Machine-learning estimates for materials that may not exist (not calculations).

AgGe₆Ga₂ [C2/m] / ML-r2SCAN / interband ε2 (1.5 eV): 12.7
MgTa₂Ir₃ [P4/mbm] / ML-r2SCAN / interband ε2 (1.5 eV): 17.9
AgSn₃Se₄ [I4/mmm] / ML-r²SCAN+rVV10 / interband ε2 (1.5 eV): 13.8
HfCo₂P₂ [I4/mmm] / ML-r2SCAN / interband ε2 (1.5 eV): 24.9
LaCo2BP [I4mm] / ML-r2SCAN / interband ε2 (1.5 eV): 21.2
La₈Ta₃Co₄NiGe₁₆ [P-3m1] / ML-r2SCAN / interband ε2 (1.5 eV): 23.3
Mn3TiN3 [P4/mmm] / ML-r2SCAN / interband ε2 (1.5 eV): 15.7
Nb₂NiAl₃ [P6₃/mmc] / ML-r2SCAN / interband ε2 (1.5 eV): 27.0
SrRh₄Si [C222] / ML-r2SCAN / interband ε2 (1.5 eV): 30.0
Sr3LaTa2O9 [P-3m1] / ML-r2SCAN / interband ε2 (1.5 eV): 0.464
Ca₆AgPd [I4/mmm] / ML-r2SCAN / interband ε2 (1.5 eV): 10.7
Ba₁₂Y₃Os₂Pt₄Au₃ [Pm] / ML-r2SCAN / interband ε2 (1.5 eV): 16.8